ML-r²SCAN+U predicts that Ba4Sr2Si3O12 (P21/c) has a frequency of the highest phonon mode of 1011 cm⁻¹.
ML-r²SCAN gives Zn2SnSiN4 (Pc) an E_coh of 4.29 eV per atom.
ML-r²SCAN+rVV10 predicts that Sc3Sb2AsSe6S6 (P-1) has a modulus of elasticity of 41.4 GPa.
ML-r²SCAN+rVV10 gives Cs4CaTh2CdS8 (P2/m) an E_coh of 4.61 eV per atom.
ML-r²SCAN+rVV10 gives YAlO3(001) (orthorhombic perovskite type) with a Bi(0001) overlayer an equilibrium interfacial distance d0 of 2.60 Å.
ML-r²SCAN predicts that TiBe2CN4 (P-6m2) (at 300 K) has a lattice thermal conductivity along the c axis of 20.7 W m⁻¹ K⁻¹.
ML-GW (G₀W₀@r²SCAN) predicts that BeZn2In6S12 (P3) has a predicted band gap with SOC of 2.52 eV.
ML-r²SCAN gives Zn2CdSiS4 (Pmn21) an ε_ion of 3.28.